# Output of a DFT surrogate for known or invented materials

When Ti4TaN4 (I4/m) is calculated with ML-DFT (r2SCAN), the G is 161 GPa.

When a dilute Au dopant in Bi (bismuth) (#12) is calculated with ML-r²SCAN+rVV10, the dissolution energy from the elemental solute is 0.47 eV.